Machine-learning estimates, not calculations

Within ML-r2SCAN+rVV10, P4/mmm CoPt(001) on F-43m InP(100) (remark: this method failed a lab check: work of separation) is found to have a work of separation of 3.39 J/m².